Surrogate-model predictions for materials that may not exist (not simulated directly).

1. NaCo4GaSe8 (F-43m): ML-r2SCAN (remark: without LO-TO splitting) highest optical phonon frequency at Γ 306 1/cm
2. Ba2SnSe2S2 (P6122): ML-r2SCAN (remark: without LO-TO splitting) highest optical phonon frequency at Γ 349 1/cm
3. apatite-type Ca₅(PO₄)₃Br: ML-r2SCAN (remark: without LO-TO splitting) highest optical phonon frequency at Γ 1132 1/cm
4. SrCuO2 (Cmmm): ML-PBEsol+U (remark: without LO-TO splitting) highest optical phonon frequency at Γ 566 1/cm
5. NiMgF4 (P21/c): ML-r2SCAN+U (remark: without LO-TO splitting) highest optical phonon frequency at Γ 555 1/cm
6. ordered NaSr₀.₁₂₅Ca₀.₈₇₅ScCl₆ (P3̄1c): ML-r2SCAN+rVV10 (remark: without LO-TO splitting) highest optical phonon frequency at Γ 360 1/cm
7. B8 Nb7 O32 Re1 (I4̄2m): ML-r2SCAN (remark: without LO-TO splitting) highest optical phonon frequency at Γ 1076 1/cm
8. At1 Cl2 I2 Se2 Y3 (P6̄2m): ML-r2SCAN+rVV10 (remark: without LO-TO splitting) highest optical phonon frequency at Γ 262 1/cm
9. Ba4 Co1 O14 Si4 Sr1 (P4̄): ML-r2SCAN+U (remark: without LO-TO splitting) highest optical phonon frequency at Γ 1010 1/cm
10. Ba3HfO6 (P-4): ML-PBEsol+U (remark: without LO-TO splitting) highest optical phonon frequency at Γ 813 1/cm
11. Fe2 Si2 Ti3 (P3̄1m): ML-r2SCAN (remark: without LO-TO splitting) highest optical phonon frequency at Γ 399 1/cm
12. Ba4 Ni1 Pd3 Sn3 Zn1 (F4̄3m): ML-r2SCAN (remark: without LO-TO splitting) highest optical phonon frequency at Γ 183 1/cm